ML-r2SCAN with HSE06's shift gives a-Nb-Mg-O-N (cation ratio Nb:Mg = 54:46, N/(N+O) = 0.36) (remark: a learned potential made the glass; this method failed a lab check) an estimated Tauc gap of 3.4 eV.
ML-r²SCAN gives In in contact with H-terminated diamond (001) an interface energy of 0.5 J/m2.
ML-r2SCAN+rVV10 with HSE06 band edges gives P-6m2 NbN(10-10) on Pbca HfO2(010) (remark: this method failed a lab check) an n-SBH of 2.5 eV.
ML-r²SCAN predicts that dilute-limit Ti incorporation in bcc Cr has a solution energy E<sub>sol</sub> (elemental solute reference) of 0.4 eV.
ML-r2SCAN with HSE06 band edges gives N<sub>S</sub> in IrSbS (Pbca, no. 61) (under the most favorable growth conditions for the defect) (remark: further charges may be stable) a formation energy for E<sub>F</sub> in the middle of the band gap of 3.1 eV.
ML-r²SCAN predicts that Y(TeO<sub>3</sub>)F (P2<sub>1</sub>/m, no. 11) has a static dielectric constant κ of 9.
ML-r2SCAN+U+rVV10 predicts that Cs<sub>2</sub>WCl<sub>2</sub>F<sub>4</sub> (C2/m, no. 12) has a conduction-band effective mass of 31 m₀.
ML-r²SCAN predicts that carbon in platinum at 450 K has a ΔG<sub>seg</sub> at grain boundaries of -0.4 eV.
ML-r2SCAN+rVV10 gives Ca<sub>11</sub>Cd<sub>6</sub>Sb<sub>12</sub> (C2/m, no. 12) a conduction-band effective mass of 0.4 m₀.
ML-HSE06 + SOC predicts that InAs/Cd0.875Mg0.125S0.8125Te0.1875 on InP(001) (remark: this method failed a lab check) has a valence band lineup (InAs measured from Cd<sub>0.875</sub>Mg<sub>0.125</sub>S<sub>0.8125</sub>Te<sub>0.1875</sub>) of 1.0 eV.
ML-r2SCAN+U gives BiMgO<sub>3</sub> (P-1, no. 2) an estimated energy band gap of 1.4 eV.
ML-r2SCAN+rVV10 predicts that a-SnZnTeGaO<sub>x</sub> (Sn:Zn:Te:Ga = 59:21:11:9) (remark: a learned potential made the glass) has a ΔE<sub>form</sub> of -1.7 eV atom⁻¹.
ML-HSE06 gives Th<sub>3</sub>Zn<sub>4</sub>Hg<sub>2</sub>Ru<sub>6</sub> (P4/mmm, no. 123) an estimated energy band gap of 0.0 eV.
ML-r²SCAN gives Zr2Si on Cd2SeTe(001) an interface energy of 0.0 J/m2.
ML-r²SCAN predicts that K2RbGaP11 (P21/m) has a mean κ<sub>lat</sub> at room temperature with no phonon–isotope scattering (r2SCAN phonon BTE) of 0.5 W/(m K).
ML-r²SCAN predicts that the (110) surface plane of CaBe<sub>4</sub>Au (F-43m, no. 216) has a surface energy σ of 1.0 J/m2.